Task: estimate the ML-r2SCAN+rVV10 result for BaMgTeS (space group I-4m2).
Answer: hole mass 0.8 m_e

Task: estimate the ML-r²SCAN result for NaCaMnH8 (space group I-4).
Answer: hole mass 12 m_e

Task: estimate the ML-r²SCAN result for La3In2Ir3Rh (space group Amm2, no. 38).
Answer: shear modulus 33 GPa

Task: estimate the ML-r2SCAN+rVV10 result for the (010) facet of LiZnTiWO6 (space group P-1, no. 2) (from the bulk band edges).
Answer: ionization potential 4.8 eV

Q: What does ML-r2SCAN+rVV10 with HSE06 band edges give for Ga (010) bonded to Sc2O3 (110)?
A: The electron barrier is 2.1 eV.

Task: estimate the ML-r2SCAN+rVV10 result for LuBiSe3 (space group R3m, no. 160) (remark: without LO-TO splitting).
Answer: top optical phonon 195 cm⁻¹

Task: estimate the ML-r²SCAN result for K2Sr3LiB5O12 (space group Immm, no. 71).
Answer: static permittivity 8

Task: estimate the ML-r2SCAN+rVV10 with HSE06 band edges result for CoAl(110) on TiO2(110) (rutile structure).
Answer: electron barrier 0.4 eV

Q: What does ML-r2SCAN with hybrid band edges give for an a-Sn0.8Ga0.2O1.9/4H-SiC gate stack (remark: a learned potential made the glass; this method failed a lab check)?
A: The electron barrier is -1.8 eV.

Task: estimate the ML-r2SCAN+U result for V3FePHO12 (space group I4_1md, no. 109) (remark: without LO-TO splitting).
Answer: top optical phonon 2609 cm⁻¹

Task: estimate the ML model of a dielectric-dependent hybrid+SOC result for LaScO3/SrHfO3 on PbHfO3(001) (remark: this method failed a lab check).
Answer: electron barrier from the first layer into the second -0.2 eV

Q: What does ML-r2SCAN+rVV10 with HSE06 band edges give for C substituting for S in Na4Y3BiS8 (space group R-3m, no. 166) (in the growth regime where the defect forms most readily) (remark: further charges may be stable)?
A: The formation energy with Fermi level in mid gap is 4.5 eV.